Estimates from a network trained on simulations for known or invented materials

With ML-r2SCAN, we obtain for RuNi₃₁Mo₁₆ [Fmm2] an electrical resistivity at 300 K of 59 micro-ohm cm.